HoZn$_2$ in #139 | ML-r2SCAN | resistivity ρ at 300 K: 23.7 uOhm cm